Li4Sn2AsPH2 (#11) was studied in ML-r²SCAN+rVV10, where its effective mass of electrons equals 0.3 m_e.

Within ML-r²SCAN+rVV10, the La (001)/MgB-terminated aluminium diboride-type MgB2 (10−14) interface (remark: this method failed a lab check) is found to have a W_sep of 2.2 J/m².

glassy LaO0.77N0.49 was studied in ML-r²SCAN with HSE06's shift (remark: a learned potential made the glass; this method failed a lab check), where its estimated optical band gap Eg from the Tauc plot equals 2.7 eV.

Within ML-DFT (r2SCAN), the CaAlTiN3(100) surface (#9) (from the bulk band edges) is found to have an ionisation energy of 3.8 eV.

Ru2VB6 (P6/mmm) was studied in ML-DFT (r2SCAN), where its bulk modulus equals 302 GPa.

Within ML-r²SCAN+rVV10, the ZrBi2(110) surface (#58) is found to have a WF of 4.3 eV.

Within ML-DFT (r2SCAN), 6H-SiC (0001) with an InP3 overlayer is found to have an areal energy density of the interface of 1.7 J/m².

A scandium vacancy (V_Sc) in ScPSe4 (#2) (optimal growth conditions for forming the defect) was studied in ML-r²SCAN+rVV10 with HSE06 band edges (remark: further charges may be stable), where its defect formation energy with EF halfway between the VBM and CBM equals 1.5 eV.

Within ML-r²SCAN with HSE06's shift, glassy Si0.72Al0.24Y0.04O0.76N0.73 (remark: a learned potential made the glass; this method failed a lab check) is found to have an estimated optical band gap Eg from the Tauc plot of 5.0 eV.

Within ML-r²SCAN+rVV10 with HSE06 band edges, the Ag (001)/X1 oxyorthosilicate-type La2SiO5 (100) interface is found to have an n-type Schottky barrier of 2.9 eV.

glassy Ge56Ag44 was studied in ML-r²SCAN+rVV10 (remark: a learned potential made the glass), where its energy of formation from the elements equals 0.3 eV/atom.

Within ML-DFT (r2SCAN), TiRuC (P-62m) is found to have an estimated electronic band gap of 0.0 eV.

the Ag2SiSeS2(110) surface (#36) (from the bulk band edges) was studied in ML-hybrid DFT (HSE06), where its ionisation energy equals 6.3 eV.

Ca(OH)Cl (Pmn21) was studied in ML-hybrid DFT (HSE06), where its estimated electronic band gap equals 6.8 eV.

the BaYAgSe3(021) surface (#63) was studied in ML-r²SCAN+rVV10, where its ionisation energy equals 5.1 eV.

Within ML-DFT (r2SCAN), K2ZnCl4 (#139) is found to have a rigidity modulus of 11 GPa.

Within ML-r²SCAN with hybrid band edges, amorphous Nb0.9Hf0.1O2.45 on InP (remark: a learned potential made the glass; this method failed a lab check) is found to have a conduction band offset (insulator minus the semiconductor) of 1.3 eV.

An oxygen interstitial (O_i) in Ac2Zr2O7 (#12) (optimal growth conditions for forming the defect) was studied in ML-r²SCAN with HSE06 band edges (remark: further charges may be stable), where its defect formation energy with EF halfway between the VBM and CBM equals 1.0 eV.

Within an ML model of a dielectric-dependent hybrid+SOC, the SrHfxTi1−xO3 (x = 0.5)/BaSnO3 heterojunction (substrate: SrZr0.5Ti0.5O3(001)) (remark: this method failed a lab check) is found to have a valence-band offset (first layer minus the second layer) of 0.4 eV.

Within ML-r²SCAN+D4, LiCaUS4 (#74) is found to have a bulk modulus of 43 GPa.

Within ML-r²SCAN+rVV10, bilayer NbAgBi2Se6 (remark: this method failed a lab check) is found to have a work of separation W_sep of 0.33 J/m².

Within ML-r²SCAN+rVV10, amorphous Ga38Sr31Sn31 oxide (remark: a learned potential made the glass) is found to have a mass density of 5.4 g/cm^3.

Within ML-DFT (r2SCAN), the (001) surface of Np2Ge15TeSe20 (Fmmm) is found to have an E_surf of 0.2 J/m².

K6AlO3 (#12) was studied in ML-DFT (r2SCAN), where its estimated electronic band gap equals 0.0 eV.

Within ML-RPBE, the (0001) surface of Pd2Al3 (P-3m1) is found to have a RPBE adsorption energy of H of 0.0 eV.

Ba2Bi(BO3)2 (#12) was studied in ML-hybrid DFT (HSE06), where its estimated electronic band gap equals 0.1 eV.

glassy TeO2-Al2O3-WO3 (molar ratio 70.2:19:10.7) was studied in ML-r²SCAN+rVV10 (remark: a learned potential made the glass), where its mass density equals 5.0 g/cm^3.

rhombohedral CdCN2 (01-12) with a cubic LaPt2 (111) overlayer, lattice match 2 was studied in ML-r²SCAN+rVV10 (remark: this method failed a lab check), where its W_sep equals 1.8 J/m².

Within ML-DFT (r2SCAN), glassy SnO2-ZnO-In2O3-Al2O3 (molar ratio 69.3:17:7.4:6.2) (remark: a learned potential made the glass) is found to have a static dielectric constant ε0 of 14.

Within ML-DFT (r2SCAN), Sr2CdS3 (#63) is found to have an electronic contribution to the dielectric constant from r2SCAN of 4.7.

glassy SiO2-Na2O-TiO2 (molar ratio 74.7:9.9:15.4) was studied in ML-DFT (r2SCAN) (remark: a learned potential made the glass), where its static dielectric constant ε0 equals 5.8.

orthorhombic LaGaO3 (100) with a cubic GeTe (111) overlayer was studied in ML-r²SCAN+rVV10 (remark: this method failed a lab check), where its W_sep equals 0.7 J/m².